Neural-network predictions for real and hypothetical materials (not simulated directly).

When Ti2FeCo6ReHg (R3) is calculated with ML-r2SCAN+rVV10, the plasma frequency is 2.51 eV.
We ran ML-r2SCAN+U on nickel(II) aluminate (NiAl₂O₄) (Fd3̄m) and found that its estimated energy gap is 3.50 eV.
When TiRhPtCu (Pmmm) is calculated with ML-r2SCAN, the estimated energy gap is 0.00 eV.
When the junction between In₀.₄₃₇₅Ga₀.₅₆₂₅P and Al₀.₈₇₅Ga₀.₁₂₅As (substrate: In₀.₁₂₅Ga₀.₈₇₅As(110)) is calculated with ML-HSE06 + spin-orbit coupling (remark: this method failed a lab check), the conduction-band edge of Al₀.₈₇₅Ga₀.₁₂₅As above that of In₀.₄₃₇₅Ga₀.₅₆₂₅P is 0.16 eV.
We ran ML-r2SCAN on the (10-14) surface of ZnHfP2 (R-3m) and found that its surface energy γ is 0.57 J m-2.
We ran ML-r2SCAN on the (010) surface of TaSbO₅ (Cc) and found that its E_vac − E_VBM is 7.52 eV.
When PdSiSb (P21/c) is calculated with ML-r2SCAN, the bulk resistivity at room temperature is 47 μΩ-cm.
We ran ML-r2SCAN+rVV10 on Ca9Zn3Br8N16 (Pnnm) and found that its electron effective mass m* is 1.66 m0.
When amorphous La43Zr33Hf24 oxide is calculated with ML-r2SCAN+rVV10 (remark: a learned potential made the glass), the density is 6.70 g/cm³.
When SrTi₅O₁₁ (Pnma) is calculated with ML-HSE06, the enthalpy of formation is -3.24 eV atom⁻¹.
When Sr₂Y₂O₅ (Cmcm) is calculated with ML-HSE06, the high-frequency dielectric constant is 3.48.
When YAg₄Zn₈ (I4/mmm) is calculated with ML-r2SCAN, quasi-harmonic to first order, the r2SCAN-calculated average linear thermal expansivity at T = 300 K is 19.5 ppm/K.